monoclinic CsAuF₄ [C2/c], absolute temperature 300 K
functional: ML-r2SCAN+rVV10
isotopically pure lattice thermal conductivity: 0.69 W/(m·K)

monoclinic LiMnCrCl₃F₃ [P2₁/m], absolute temperature 300 K
functional: ML-DFT-r2SCAN
isotopically pure lattice thermal conductivity: 1.97 W/(m·K)

CoMnAs4O12 [P1], at 300 K
functional: ML-r2SCAN+U
isotopically pure lattice thermal conductivity: 2.29 W/(m·K)

tetragonal MoZrSi₂O₈ [I4̄m2], absolute temperature 300 K
functional: ML-DFT-r2SCAN
isotopically pure lattice thermal conductivity: 20.9 W/(m·K)

tetragonal BiScMoO₆ [P4̄2₁m]
functional: ML-DFT-r2SCAN
directionally averaged lattice thermal conductivity κ_l at 300 K for a monoisotopic composition (Peierls–Boltzmann equation, r2SCAN): 1.81 W/(m·K)

hexagonal Ba₂BiFeS₅ [P6₃/mmc]
functional: ML-DFT-r2SCAN
directionally averaged lattice thermal conductivity κ_l at 300 K for a monoisotopic composition (Peierls–Boltzmann equation, r2SCAN): 1.17 W/(m·K)

tetragonal LuVIr₂Bi₂ [I4̄2d], temperature: 300
functional: ML-DFT-r2SCAN
directionally averaged lattice thermal conductivity κ_l at 300 K for a monoisotopic composition (Peierls–Boltzmann equation, r2SCAN): 4.9 W/(m·K)

Ca2MgN2 [P41], temperature: 300
functional: ML-DFT-r2SCAN
directionally averaged lattice thermal conductivity κ_l at 300 K for a monoisotopic composition (Peierls–Boltzmann equation, r2SCAN): 6.4 W/(m·K)

monoclinic In₂H₅Rh₃S₁₀ [Cm], absolute temperature 300 K
functional: ML-r2SCAN+rVV10
isotopically pure lattice thermal conductivity: 5.1 W/(m·K)

LiGeTeSe [P-1], at 300 K
functional: ML-r2SCAN+rVV10
isotopically pure lattice thermal conductivity: 1.34 W/(m·K)

cubic Cs₂SnBi₂ [I2₁3], absolute temperature 300 K
functional: ML-r2SCAN+rVV10
isotopically pure lattice thermal conductivity: 0.279 W/(m·K)

tetragonal BeZnI₄ [I4₁cd], temperature: 300
functional: ML-DFT-r2SCAN
directionally averaged lattice thermal conductivity κ_l at 300 K for a monoisotopic composition (Peierls–Boltzmann equation, r2SCAN): 0.36 W/(m·K)

orthorhombic FeIn₂Te₄ [Pmn2₁], temperature: 300
functional: ML-r2SCAN+rVV10
directionally averaged lattice thermal conductivity κ_l at 300 K for a monoisotopic composition (Peierls–Boltzmann equation, r2SCAN): 2.50 W/(m·K)

monoclinic Cs₃Ag₂AuBi₂ [C2/m], absolute temperature 300 K
functional: ML-DFT-r2SCAN
isotopically pure lattice thermal conductivity: 0.37 W/(m·K)

rhombohedral Ba₆SnTa₄O₁₈ [R3̄m], absolute temperature 300 K
functional: ML-DFT-r2SCAN
isotopically pure lattice thermal conductivity: 3.8 W/(m·K)

rhombohedral FeF₃ [R3̄c], absolute temperature 300 K
functional: ML-r2SCAN+U
isotopically pure lattice thermal conductivity: 7.6 W/(m·K)

tetragonal TiPtO₄ [I4₁md], absolute temperature 300 K
functional: ML-DFT-r2SCAN
isotopically pure lattice thermal conductivity: 14.1 W/(m·K)

rhombohedral RbPrO₂ [R3̄m], absolute temperature 300 K
functional: ML-r2SCAN+rVV10
isotopically pure lattice thermal conductivity: 5.8 W/(m·K)

tetragonal Cs₂AuP [I4₁/amd]
functional: ML-r2SCAN+rVV10
directionally averaged lattice thermal conductivity κ_l at 300 K for a monoisotopic composition (Peierls–Boltzmann equation, r2SCAN): 0.68 W/(m·K)

orthorhombic NaTl₂SrBr₅ [Cmc2₁], absolute temperature 300 K
functional: ML-r2SCAN+rVV10
isotopically pure lattice thermal conductivity: 0.36 W/(m·K)

Sr4MnSn5O16 [C2/m], temperature: 300
functional: ML-DFT-r2SCAN
directionally averaged lattice thermal conductivity κ_l at 300 K for a monoisotopic composition (Peierls–Boltzmann equation, r2SCAN): 7.8 W/(m·K)

orthorhombic Na₃Er₃Te₄S₂ [Cmcm], absolute temperature 300 K
functional: ML-r2SCAN+rVV10
isotopically pure lattice thermal conductivity: 1.47 W/(m·K)

orthorhombic NaTiF₄ [Pbcn], absolute temperature 300 K
functional: ML-r2SCAN+U
isotopically pure lattice thermal conductivity: 2.15 W/(m·K)

hexagonal Na₂Se₂ [P6̄2m], absolute temperature 300 K
functional: ML-DFT-r2SCAN
isotopically pure lattice thermal conductivity: 1.30 W/(m·K)

CaNi(CO3)2 [R-3], at 300 K
functional: ML-r2SCAN+U
isotopically pure lattice thermal conductivity: 7.0 W/(m·K)

BiAs2S4 [P1], temperature: 300
functional: ML-DFT-r2SCAN
directionally averaged lattice thermal conductivity κ_l at 300 K for a monoisotopic composition (Peierls–Boltzmann equation, r2SCAN): 0.56 W/(m·K)

rhombohedral ordered Cs₁₄Hg₀.₅Mg₃.₅P₇ [R3̄], temperature: 300
functional: ML-DFT-r2SCAN
directionally averaged lattice thermal conductivity κ_l at 300 K for a monoisotopic composition (Peierls–Boltzmann equation, r2SCAN): 0.301 W/(m·K)

monoclinic ordered CaSi₀.₅Ge₀.₅N₂ [P2₁/m]
functional: ML-DFT-r2SCAN
directionally averaged lattice thermal conductivity κ_l at 300 K for a monoisotopic composition (Peierls–Boltzmann equation, r2SCAN): 6.6 W/(m·K)

SiSe2S6 [C2/m], at 300 K
functional: ML-r2SCAN+rVV10
isotopically pure lattice thermal conductivity: 4.3 W/(m·K)

orthorhombic Sr₂O(CN₂) [Pnma]
functional: ML-DFT-r2SCAN
directionally averaged lattice thermal conductivity κ_l at 300 K for a monoisotopic composition (Peierls–Boltzmann equation, r2SCAN): 2.99 W/(m·K)

tetragonal RbAuTe₂ [P4/mbm], temperature: 300
functional: ML-DFT-r2SCAN
directionally averaged lattice thermal conductivity κ_l at 300 K for a monoisotopic composition (Peierls–Boltzmann equation, r2SCAN): 1.42 W/(m·K)

trigonal ScOF [P3̄m1], absolute temperature 300 K
functional: ML-r2SCAN+U
isotopically pure lattice thermal conductivity: 6.3 W/(m·K)